compound  symmetry  case  functional  remark  result
orthorhombic C9H19B10N  C222  -  ML-r2SCAN+rVV10  -  hole mass 11 m₀
a-B93H7 (2.359 g/cc)  -  -  ML-r2SCAN+rVV10  a learned potential made the glass  energy of formation 0.2 eV atom⁻¹
BaTi3O7  P-31c  interstitial Ti  ML-hybrid DFT (HSE06)  further charges may be stable  (+/0) charge transition level above the VBM 4.1 eV
a-In2O3–SiO2–SnO2 (44.9 mol% In2O3, 31.9 mol% SiO2, 23.2 mol% SnO2)  -  -  ML-r2SCAN+rVV10  a learned potential made the glass  density 5.9 g/cm³
Si(111)–HfC interface, with Au segregated at the interface  -  -  ML-DFT (r2SCAN)  -  interfacial energy σ 0.9 J/m2
Ta2Si(101)/PbS(100) stack  -  -  ML-r2SCAN+rVV10 with HSE06 band edges  this method failed a lab check  Schottky barrier to the conduction band 0.0 eV
tetragonal FePd5Si(113)  P4/mmm  -  ML-DFT (r2SCAN)  -  E_vac − E_F 4.8 eV
triclinic K7HNb8O16F16  P1  -  ML-r2SCANh  -  static dielectric constant κ 19
Au(001)/orthorhombic perovskite-type LaScO3(100)  -  -  ML-r2SCAN+rVV10 with HSE06 band edges  -  Schottky barrier to the conduction band 3.1 eV
tetragonal In8TeAs4Se8  I41/amd  -  ML-DFT (r2SCAN)  -  enthalpy of formation -0.5 eV atom⁻¹
Fm-3m TiC(100) on I41/amd WB(112)  -  -  ML-r2SCAN+rVV10  this method failed a lab check  ideal work of separation 3.5 J/m2
orthorhombic In4Ag24PtAu7  Immm  -  ML-DFT (r2SCAN)  -  enthalpy of formation -0.1 eV atom⁻¹
monoclinic Cs4IrO4(40-1)  C2/m  from the bulk band edges  ML-hybrid DFT (HSE06)  -  ionization potential 2.7 eV
amorphous SiO2/HfO2 gate stack with 75% Ge–25% Y oxide dipole layer  -  -  ML-DFT (r2SCAN)  a learned potential made the glass; this method failed a lab check; the HfO2 is largely crystalline  threshold voltage shift -0.12 V
trigonal Cs3KCr2O8(01-14)  P-3m1  from the bulk band edges  ML-DFT (r2SCAN)  -  ionization potential 6.3 eV
tetragonal Cu2AgAl3  P-4m2  -  ML-DFT (r2SCAN)  -  free-carrier plasma frequency 7.3 eV